Surrogate-model predictions

| Crystal | Theory | Remark | W_sep [J/m2] |
|---|---|---|---|
| trigonal MgBe2N2(10-11) covered by tetragonal CuAu(001) | estimated r²SCAN+rVV10 | this method failed a lab check: work of separation | 1.7 |
| P63/mmc AuSn(0001) on I4/mmm HfH2(101) | estimated r²SCAN+rVV10 | - | 2.1 |
| Pm-3m TmIn3(100) on Fm-3m Ag(111) | estimated r²SCAN+rVV10 | - | 1.9 |
| orthorhombic CdP2(100) covered by cubic GaN(110) | estimated r²SCAN+rVV10 | - | 0.8 |